Values estimated by a neural network for known or invented materials (not calculations)

ML-r2SCAN+U and HSE06 gives monoclinic Mn2(SO4)3 (manganese(III) sulphate) (space group C2/c) an ε_inf of 3.13.

ML-DFT-HSE06 predicts that the (001) surface plane of orthorhombic Cs2AgNbS4 (space group Fddd) (from the bulk band edges) has a valence band maximum below the vacuum level of 5.27 eV.

ML-r2SCAN+U+rVV10 predicts that TlNiInI6 (space group P-1) has a hole effective mass m_p* of 1.54 m₀.

ML-r2SCAN with HSE06's shift predicts that amorphous SiTeS (atomic ratio Si:Te:S = 22:59:19) (remark: a learned potential made the glass; this method failed a lab check) has a predicted E_Tauc of 0.87 eV.

ML-r2SCAN+rVV10 gives a-(Hf0.79Ti0.13Ge0.08)O2 (remark: a learned potential made the glass) a Young's modulus E of 140 GPa.

ML-DFT-r2SCAN predicts that trigonal Eu2O3 (europium sesquioxide) (space group P-3m1) (remark: without LO-TO splitting) has a highest phonon wavenumber at q = 0 (without LO–TO splitting) of 465 1/cm.

ML-PBEsol + spin-orbit coupling predicts that Mg4GaAgMo (space group I-4) has an intrinsic resistivity at 300 K of 37.7 μΩ-cm.

ML-r2SCAN+D3 gives amorphous GeSiAsSe (atomic ratio Ge:Si:As:Se = 5:7:29:59) (remark: a learned potential made the glass) a formation energy per atom (ΔE_f) of -0.12 eV per atom.

ML-DFT-r2SCAN gives the (011) surface plane of orthorhombic Ca7SnN6 (space group Ibam) a valence band maximum below the vacuum level of 2.81 eV.

ML-HSE06 with spin-orbit coupling where it matters, averaged at 300 K, over all directions predicts that orthorhombic ordered Ga0.2Al0.8N (space group Imm2) has an average hole effective mass (HSE06) of 1.32 m₀.

ML-HSE06 + spin-orbit coupling gives In0.4375Ga0.5625As0.125P0.875/CdS, strained to GaAs (001) (remark: this method failed a lab check) a band offset CBM(CdS) − CBM(In0.4375Ga0.5625As0.125P0.875) of -0.68 eV.

ML-DFT-r2SCAN gives hexagonal NdInSi (space group P-6m2) an incompressibility of 73 GPa.